HfMn(PO4)2 in P21/m by ML-HSE06 → estimated least direct gap 5.34 eV
PaLa3K4S8 in Cm by ML-r2SCAN+rVV10 → formation energy with spin-orbit coupling -2.08 eV/atom
Hg2TiO(TeO3)2ClF in P21 by ML-r2SCAN → largest longitudinal d 11.6 pC/N
Mn2Mg5Eu in Immm by ML-r2SCAN → absorption of a small sphere in water (700 to 1350 nm) 4.62 μm²/μm³